Properties predicted by machine learning for known or invented materials:

the ZnSe(110)–HfZn2 interface was studied in ML-r²SCAN with HSE06 band edges (remark: this method failed a lab check), where its n-SBH equals 0.76 eV. the AlGaAs2(001)–VAu2 interface was studied in ML-r²SCAN with HSE06 band edges (remark: this method failed a lab check), where its n-SBH equals 1.04 eV. the AlGaN2(10-10)–Ti3Cu4 interface was studied in ML-r²SCAN with HSE06 band edges (remark: this method failed a lab check), where its n-SBH equals 1.34 eV. Within ML-r²SCAN with HSE06 band edges, the 3C-SiC(001)–YPt2 interface (remark: this method failed a lab check) is found to have an n-SBH of 0.66 eV. Within ML-r²SCAN with HSE06 band edges, the ZnO(10-10)–Ir2Si interface (remark: this method failed a lab check) is found to have an n-SBH of -0.12 eV. the 4H-SiC(000-1)–Hf interface was studied in ML-r²SCAN with HSE06 band edges (remark: this method failed a lab check), where its n-SBH equals 0.74 eV. the InAs(001)–Y5Ge3 interface was studied in ML-r²SCAN with HSE06 band edges (remark: this method failed a lab check), where its n-SBH equals -0.61 eV. the β-Ga2O3(100)–Mo2B interface was studied in ML-r²SCAN with HSE06 band edges (remark: this method failed a lab check), where its n-SBH equals 0.34 eV. Ni4B3 on AlN(0001) was studied in ML-r²SCAN with HSE06 band edges (remark: this method failed a lab check), where its n-SBH equals 3.02 eV. Within ML-r²SCAN with HSE06 band edges, the AlGaN2(000-1)–Zr3Ga2 interface (remark: this method failed a lab check) is found to have an n-SBH of 1.88 eV. RhGa on 4H-SiC(000-1) was studied in ML-r²SCAN with HSE06 band edges (remark: this method failed a lab check), where its n-SBH equals 1.42 eV. NbAl3 on AlN(000-1) was studied in ML-r²SCAN with HSE06 band edges (remark: this method failed a lab check), where its n-SBH equals 1.71 eV. Within ML-r²SCAN with HSE06 band edges, Er on 6H-SiC(0001) (remark: this method failed a lab check; 4f levels left out) is found to have an n-SBH of 0.99 eV. the 3C-SiC(110)–NiSb2 interface was studied in ML-r²SCAN with HSE06 band edges (remark: this method failed a lab check), where its n-SBH equals 0.65 eV. Within ML-r²SCAN with HSE06 band edges, Ta3B4 on 6H-SiC(000-1) (remark: this method failed a lab check) is found to have an n-SBH of 0.68 eV. the AlN(0001)–V3Pt interface was studied in ML-r²SCAN with HSE06 band edges (remark: this method failed a lab check), where its n-SBH equals 2.61 eV.